amorphous Mo40La38Hf22 oxide was studied in ML-r²SCAN+rVV10 (remark: a learned potential made the glass), where its energy of formation equals -3.15 eV per atom.
Sr2Ga2Cu2BPSe9 in Cmc21 was studied in ML-HSE06, where its estimated band gap Eg equals 1.81 eV.
amorphous Si74Ti17Y9 oxide was studied in ML-r2SCAN (remark: a learned potential made the glass), where its ΔEf equals -3.02 eV per atom.
orthorhombic ordered K₁.₅Na₀.₅Se in Cmc2₁ (at T = 300 K) was studied in ML-r²SCAN+rVV10, where its isotopically pure lattice thermal conductivity equals 1.26 W/m-K.
The (001) surface of Ba2La(BO3)2Cl in P21/m was studied in ML-r²SCAN+rVV10, where its surface energy per unit area equals 0.66 J/m2.
Within ML-r²SCAN+rVV10, the (10-12) surface of trigonal Na₂Sr₅Ca₁₀Si₄S₁₈ in P31m is found to have an ionization potential of 3.43 eV.
triclinic Tl₂PbThS₄ in P-1 was studied in ML-r²SCAN+rVV10, where its hole effective mass mp* equals 0.50 mₑ.
Within ML-r²SCAN+rVV10, Y2HfGaGe8 in Cmm2 is found to have a formation energy of -0.46 eV per atom.